According to ML-DFT (PBEsol), the (201) surface of Ta3TiSi5 (C2) has a work function Φ of 4.4 eV.